| crystal | space group | case | functional | remark | result |
|---|---|---|---|---|---|
| (01-12) MoO6Sr3 surface | R-3 | from the bulk band edges | ML-r2SCAN | - | ionization potential 4.5 eV |
| CdTe0.125Se0.875/In0.5625Al0.25Ga0.1875As heterostructure on a (001) Al0.8125Ga0.1875Sb substrate | - | - | ML-HSE06+SOC | this method failed a lab check | conduction band offset E_c(In0.5625Al0.25Ga0.1875As) − E_c(CdSe0.875Te0.125) 0.0 eV |
| melt-quenched amorphous MgSiOxNy (Mg:Si = 55:45, O:N = 50:50) | - | - | ML-r2SCAN+rVV10 | a learned potential made the glass | Young's modulus of elasticity 151 GPa |
| InSr on top of a-HfO2, with 4.5 O/nm² at the interface | - | - | ML-r2SCAN | a learned potential made the glass | unrelaxed W_ad 2.9 J m-2 |
| hexagonal TiB2 (0001)/rhombohedral MgB9N (0001) | - | - | ML-r2SCAN+rVV10 with HSE06 band edges | this method failed a lab check | barrier height Φ_Bn 0.9 eV |
| Ba2Ce3Se8Te4Y3 | Cmmm | - | ML-HSE06 | - | estimated bandgap 1.4 eV |
| BiPTe3 | R3m | - | ML-HSE06 | - | estimated bandgap 0.6 eV |
| Cu2As deposited on ZnSe (001) | - | - | ML-r2SCAN with HSE06 band edges | this method failed a lab check | barrier height Φ_Bn 1.3 eV |
| Ca5La6Ir18O6SeS36 | P1 | - | ML-HSE06 | - | ΔH_f -1.3 eV atom⁻¹ |
| In0.1875Al0.8125N/Ga0.9375Al0.0625N heterostructure on a (0001) Mg0.0625Zn0.9375O substrate | - | - | ML-HSE06+SOC | this method failed a lab check | valence band offset E_v(Al0.8125In0.1875N) − E_v(Al0.0625Ga0.9375N) -0.3 eV |
| Sn | I4_1/amd | dilute Al dopant | ML-r2SCAN | - | solution energy referenced to the solute's elemental chemical potential 0.4 eV |
| bcc Ti | - | dilute Fe dopant | ML-r2SCAN | - | solution energy referenced to the solute's elemental chemical potential 0.2 eV |
| I4/m Nb5Se4(100) on R-3m Bi2Te3(0001) | - | - | ML-r2SCAN+rVV10 with HSE06 band edges | this method failed a lab check | barrier height Φ_Bn -0.8 eV |
| HK3MoOSe4 | Pmn2_1 | - | ML-r2SCAN+rVV10 | - | valence-band hole effective mass 3.1 m₀ |
| Ba4Ca2Mg3N6 | C2221 | - | ML-r2SCAN | - | valence-band hole effective mass 2.3 m₀ |
| Co alloyed with I (T = 400 K) | - | - | ML-r2SCAN | - | Gibbs free energy of grain boundary segregation -1.3 eV |